amorphous Al57Au43 oxynitride with 50% N
functional: ML-r²SCAN with HSE06's shift
remark: a learned potential made the glass; this method failed a lab check
estimated Tauc gap: 2.98 eV